# Properties predicted by machine learning for real and hypothetical materials (not simulated directly)

With ML-r²SCAN, we obtain for Pt8Cu2In (space group C2/m) a plasma frequency of 3.21 eV. With ML-r²SCAN, we obtain for RaAg3Se (space group C2/m) a plasma frequency of 2.57 eV.